{"compound": "BiCuTe2", "space_group": "Pnma", "method": "ML-DD-r2SCANH", "predicted bandgap energy [eV]": 0.58}
{"compound": "GaMo on amorphous HfSiO4", "method": "ML-DFT (r2SCAN)", "remark": "a learned potential made the glass", "unrelaxed work of separation [J/m^2]": 0.43}
{"compound": "Ho3NbO7", "space_group": "P2_1/c", "method": "ML-DFT (r2SCAN)", "conduction-band effective mass [m_e]": 2.60}
{"compound": "ordered Hf0.5Zr0.5O2", "space_group": "P2_1", "system": "nitrogen atom occupying an oxygen lattice site (N(O))", "method": "ML-hybrid DFT (HSE06)", "remark": "further charges may be stable", "transition level ε(−1/0) measured from the VBM [eV]": 2.21}
{"compound": "amorphous Si0.51Y0.19Mg0.18Al0.12OxNy (N/(N+O) = 0.29)", "method": "ML-r2SCAN+rVV10", "remark": "a learned potential made the glass", "density [g cm⁻³]": 3.38}
{"compound": "largely disordered HfBa gate on amorphous HfO2", "method": "ML-DFT (r2SCAN)", "remark": "a learned potential made the glass", "unrelaxed work of separation [J/m^2]": 3.00}
{"compound": "Li2Zr3Fe2Ge4Pd2", "space_group": "P-3m1", "system": "(0001) surface", "method": "ML-DFT (r2SCAN)", "WF [eV]": 2.94}
{"compound": "SnGe7Te8", "space_group": "R3m", "system": "F on Te's site, in the growth that favours it most", "method": "ML-r2SCAN+rVV10 with HSE06 band edges", "remark": "further charges may be stable", "formation energy ΔE_f with the Fermi level at the center of the bandgap [eV]": 1.62}
{"compound": "amorphous Si65Co35 oxynitride with 48% N", "method": "ML-r2SCAN+rVV10", "remark": "a learned potential made the glass", "density [g cm⁻³]": 3.46}
{"compound": "P4/mmm NbRu(101)/P-4m2 Si3Ge(210) [diamond structure (310)] interface", "method": "ML-r2SCAN+rVV10 with HSE06 band edges", "remark": "this method failed a lab check", "Φ_Bn [eV]": 0.44}
{"compound": "Cd0.25Zn0.75Te/GaSb heterojunction, coherently strained to (001)-oriented AlSb", "method": "ML-HSE06+SOC", "remark": "this method failed a lab check", "CBM of GaSb relative to Zn0.75Cd0.25Te [eV]": -0.49}
{"compound": "La6Fe16Ge7", "space_group": "Fm-3m", "method": "ML-DFT (r2SCAN)", "K_0 [GPa]": 91}
{"compound": "TaO2At", "space_group": "Cmcm", "method": "ML-r2SCAN+rVV10", "formation energy [eV per atom]": -2.26}
{"compound": "lead monosulfide", "space_group": "R3m", "system": "nitrogen atom occupying a sulfur lattice site (N(S))", "method": "ML-hybrid DFT (HSE06)", "remark": "further charges may be stable", "transition level ε(−1/0) measured from the VBM [eV]": 0.00}
{"compound": "(110) Zr2GeN4 surface", "space_group": "Fd-3m", "method": "ML-DFT (r2SCAN)", "surface energy [J/m^2]": 1.61}
{"compound": "Al4H6C3(SrRu4O16)(RuO4)", "space_group": "P2_1", "method": "ML-hybrid DFT (HSE06)", "formation energy [eV per atom]": -1.71}
{"compound": "Ti2Rh", "space_group": "I4/mmm", "system": "Rh–Ti antisite pair, charge: 0", "method": "ML-DFT (r2SCAN)", "close anti-site pair energy [eV]": 2.04}
{"compound": "Hf8Ti21VN30", "space_group": "Cm", "system": "Hf and Ti on each other's sites, charge: 0", "method": "ML-DFT (r2SCAN)", "close anti-site pair energy [eV]": -0.31}
{"compound": "Sm2Ge5Mo24Ru3Pt3", "space_group": "P3m1", "method": "ML-DFT (r2SCAN)", "shear modulus of elasticity [GPa]": 95}
{"compound": "amorphous Ga43Se19Si7Te31", "method": "ML-r2SCAN+D3", "remark": "a learned potential made the glass", "energy of formation [eV per atom]": -0.37}
{"compound": "Gd11YAl20O48", "space_group": "F222", "method": "ML-DFT (r2SCAN)", "shear modulus of elasticity [GPa]": 110}
{"compound": "amorphous Ga7Ge27S9Se57", "method": "ML-r2SCAN+D3", "remark": "a learned potential made the glass", "energy of formation [eV per atom]": -0.25}
{"compound": "amorphous Si44Mg44Sr12 oxynitride with 8% N", "method": "ML-DFT (r2SCAN)", "remark": "a learned potential made the glass", "energy of formation [eV per atom]": -2.83}
{"compound": "amorphous Ca86Al14 oxide", "method": "ML-DFT (r2SCAN)", "remark": "a learned potential made the glass", "ε(0)": 13.0}
{"compound": "amorphous Hf0.66Ta0.17Sc0.1Ti0.07O2.035", "method": "ML-r2SCAN+rVV10", "remark": "a learned potential made the glass", "Young's modulus of elasticity [GPa]": 138}
{"compound": "(01-14) Na3La2Hg4As3Se4 surface", "space_group": "P-3m1", "method": "ML-DFT (r2SCAN)", "surface energy [J/m^2]": 0.40}
{"compound": "La4Zn15Sb", "space_group": "P4/mmm", "system": "La–Sb antisite pair, charge: 0", "method": "ML-DFT (r2SCAN)", "close anti-site pair energy [eV]": 1.52}
{"compound": "MgBeSiO4·H2O", "space_group": "Cc", "method": "ML-DFT (r2SCAN)", "remark": "without LO-TO splitting", "top zone-centre optical mode [1/cm]": 3564}
{"compound": "Lu4Al4Sn2O15", "space_group": "Immm", "method": "ML-DFT (r2SCAN)", "predicted bandgap energy [eV]": 2.34}
{"compound": "CdAl4As4S", "space_group": "I-4", "method": "ML-DFT (r2SCAN)", "conduction-band effective mass [m_e]": 0.36}
{"compound": "Cu2GeO4", "space_group": "I4_1/a", "method": "ML-r2SCAN+U and HSE06", "optical permittivity ε_opt": 4.29}
{"compound": "Ca4Mg4Cd6PtRh", "space_group": "Cm", "method": "ML-DFT (r2SCAN)", "predicted bandgap energy [eV]": 0.00}